* Sr6In2Ga (Fmmm): ML-r²SCAN ρ × λ (worst axis) 31.3 ×10⁻¹⁶ Ω m²
* Pd3GaSn2 (I4/mmm): ML-r²SCAN ρ × λ (worst axis) 14.6 ×10⁻¹⁶ Ω m²
* Y3Al3Ga8Ag6Sn24 (Pmm2): ML-r²SCAN ρ × λ (worst axis) 73 ×10⁻¹⁶ Ω m²
* La3Bi2 (C2/c): ML-r²SCAN ρ × λ (worst axis) 68 ×10⁻¹⁶ Ω m²
* CaZn3Al4 (P4/mmm): ML-r²SCAN ρ × λ (worst axis) 29.9 ×10⁻¹⁶ Ω m²
* Ni5AuGa2 (Cmm2): ML-r²SCAN ρ × λ (worst axis) 19.7 ×10⁻¹⁶ Ω m²
* Hf2O (Cmcm): ML-r²SCAN ρ × λ (worst axis) 33.2 ×10⁻¹⁶ Ω m²
* Sr3Co2Bi7 (Cmmm): ML-r²SCAN ρ × λ (worst axis) 61 ×10⁻¹⁶ Ω m²
* BaCa2Sc6Mn3Al24 (P1): ML-r²SCAN ρ × λ (worst axis) 57 ×10⁻¹⁶ Ω m²
* Sr4AuO (P2_1/m): ML-r²SCAN ρ × λ (worst axis) 50.1 ×10⁻¹⁶ Ω m²
* TaZr2Bi (I-4): ML-r²SCAN ρ × λ (worst axis) 34.4 ×10⁻¹⁶ Ω m²
* Y3Cu4Ga4 (Immm): ML-r²SCAN ρ × λ (worst axis) 19.0 ×10⁻¹⁶ Ω m²
* Mg3VIn2 (P4/mmm): ML-r²SCAN ρ × λ (worst axis) 33.0 ×10⁻¹⁶ Ω m²
* Sr3GaAg (Cmmm): ML-r²SCAN ρ × λ (worst axis) 38.7 ×10⁻¹⁶ Ω m²
* Ta3NiCr12 (P4/mmm): ML-r²SCAN ρ × λ (worst axis) 36.0 ×10⁻¹⁶ Ω m²
* LaPbSn2 (Pnma): ML-r²SCAN ρ × λ (worst axis) 31.9 ×10⁻¹⁶ Ω m²